# Output of a DFT surrogate (not calculations)

formula	symmetry	functional	result
Mg5Hf9N14(10-1) slab	C2/m, monoclinic	ML-r2SCAN meta-GGA	surface energy γ 1.47 J/m2
Zr(0001) on Sr-ended SrZrO3(101) (orthorhombic perovskite structure)	-	ML-r2SCAN+rVV10 with HSE06 band edges	electron injection barrier 0.82 eV